Estimates for ideal, clean interfaces

Formula; Functional; Remark; Work of separation [J m⁻²]
Ni₃Ge(111) on a Mg₄Ta₂O₉(0001) substrate; surrogate r²SCAN+rVV10; this method failed a lab check: work of separation; 0.85
I4/mmm TiGa3(001) on Pnma Ni2Si(001); surrogate r²SCAN+rVV10; -; 3.45
PdCoO₂(011̄2) on a CdTe(110) substrate; surrogate r²SCAN+rVV10; this method failed a lab check: work of separation; 0.59
CaGa₂As₂(101̄4) on a RbO(011) substrate; surrogate r²SCAN+rVV10; -; 0.38
Fm-3m YB12(110) on Pnma GaO2H(100); surrogate r²SCAN+rVV10; this method failed a lab check: work of separation; 2
Ta(110) on WO2(100) (tugarinovite structure); surrogate r²SCAN+rVV10; this method has passed no lab check, and failed one on pairs that react; 3.32
LiGa(111) on a Zr₅Te₄(100) substrate; surrogate r²SCAN+rVV10; -; 0.55
YVO₄(100) on a HfS₂(0001) substrate; surrogate r²SCAN+rVV10; -; 0.34
I4/mmm ZrH2(101) on Pm-3m TiTc(100); surrogate r²SCAN+rVV10; -; 4
Cmcm ScGe(111) on P63/m Nb3S4(11-20); surrogate r²SCAN+rVV10; -; 1.36
BaAgP(112̄0) on a LiCoO₂(0001) substrate; surrogate r²SCAN+rVV10; -; 1.25
LaYO₃(110) on a B₆P(011̄2) substrate; surrogate r²SCAN+rVV10; -; 1.92
Cu₂SnTe₃(010) on a Ta₂N(112̄1̄) substrate; surrogate r²SCAN+rVV10; -; 1.9
Zn(0001) on TaN-ended Ta2N(10−11) (ε-Fe2N structure); surrogate r²SCAN+rVV10; this method has passed no lab check, and failed one on pairs that react; 2.01
hexagonal C(0001) on a WN(101̄0) substrate; surrogate r²SCAN+rVV10; -; 0.66
La(111)/TiSi-terminated Ti₅Si₃(0001); surrogate r²SCAN+rVV10; this method has passed no lab check, and failed one on pairs that react; 2.59
K₂HgO₂(001) on a CoAsS(010) substrate; surrogate r²SCAN+rVV10; -; 0.38
Ta₂C(011̄1) on a Zr₃Te(101) substrate; surrogate r²SCAN+rVV10; -; 3.17
Pm-3n Nb3Sn(111) on R-3m Bi(0001); surrogate r²SCAN+rVV10; -; 1.86
Cu(111) on a Si(111) substrate; surrogate r²SCAN+rVV10; this method failed a lab check: work of separation; 3.04
TaN(101̄1) (P6̄m2) on an Ag₅SbS₄(010) substrate; surrogate r²SCAN+rVV10; this method failed a lab check: work of separation; 3
Co(0001)/NbC(110); surrogate r²SCAN+rVV10; this method has passed no lab check, and failed one on pairs that react; 4.26
PtCoO₂(0001) on a WC(101̄0) substrate; surrogate r²SCAN+rVV10; -; 5.77
P4/nmm SmSF(001) on P42/nmc ZrO2(100); surrogate r²SCAN+rVV10; -; 0.67
hexagonal C(0001) on a SrS₂(100) substrate; surrogate r²SCAN+rVV10; this method failed a lab check: work of separation; 0.27
Hf₅Si₃(0001) on a ZrTe(101̄1) substrate; surrogate r²SCAN+rVV10; -; 2.46
Pd(111)/Ti-terminated Ti₂GaC(0001); surrogate r²SCAN+rVV10; this method has passed no lab check, and failed one on pairs that react; 5.54
PrH₂(111) on a PdTe(101̄0) substrate; surrogate r²SCAN+rVV10; -; 1.37
NiSb(101̄1) on a Ta(110) substrate; surrogate r²SCAN+rVV10; -; 3.53
I4/mmm MoSi2(001) on Pm-3m CsCl(100); surrogate r²SCAN+rVV10; this method failed a lab check: work of separation; 0.49
Sb(0001) on a LaCuO₃(011̄2) substrate; surrogate r²SCAN+rVV10; -; 1.79
Pa(110) on a SnO₂(101) substrate; surrogate r²SCAN+rVV10; this method failed a lab check: work of separation; 6.49